According to ML-r²SCAN+rVV10, Y5ZrBi6 (space group No. 12) has a solar energy absorption of an opaque layer of 57 %.
At the ML-r²SCAN+rVV10 level, a GaF3(0001)/rhombohedral InSe(0001) stack shows a shortest interfacial contact distance of 2.9 Å.